Surrogate-model predictions

ML-predicted HSE06 predicts that the 1NN complex of F occupying one P site with Sc occupying one In site in zinc-blende InP has a fixed-charge binding energy for F_P(+1) + Sc_In(0) → F_P–Sc_In(+1) of 0.43 eV.
ML-estimated HSE06 predicts that one C atom in an interstitial position as a nearest neighbour of one Y atom in place of a host Ge atom in alpha-quartz GeO2 (space group P3121) has a charge-conserving binding energy for Y_Ge(0) + C_i(+2) → Y_Ge–C_i(+2) of 1.35 eV.
ML-HSE06 predicts that a nearest-neighbor pair of a vacant Ga site and F on the P site in zinc-blende GaP has a neutral binding energy of 3.7 eV.
ML-predicted HSE06 predicts that an extra Na atom between lattice sites paired with substitutional I on the O site at nearest-neighbour distance in bixbyite Sc2O3 has a complex binding energy for total charge +2 of 0 eV.